ZnBeSi$_{2}$P$_{4}$ [I$\bar{4}$], P monovacancy, growth conditions most conducive to defect formation | ML-r2SCAN+rVV10 with HSE06 band edges (remark: further charges may be stable) | energy of defect formation with the Fermi level at the gap centre 2.5 eV
Fm-3m Rh(110) on R-3m As(0001) | ML-r2SCAN+rVV10 (remark: this method failed a lab check) | work of separation 3.3 J m-2
Al0.5625Ga0.4375As0.3125Sb0.6875/In0.1875Al0.8125Sb on GaAs(001) | ML-HSE06 with spin–orbit coupling (remark: this method failed a lab check) | ΔE$_{c}$ (In$_{0.1875}$Al$_{0.8125}$Sb relative to Al$_{0.5625}$Ga$_{0.4375}$As$_{0.3125}$Sb$_{0.6875}$) -0.3 eV
a-Al$_{26.9}$Si$_{13.9}$O$_{41.5}$N$_{17.8}$ | ML-r2SCAN+rVV10 (remark: a learned potential made the glass) | gravimetric density 3.0 g/cm³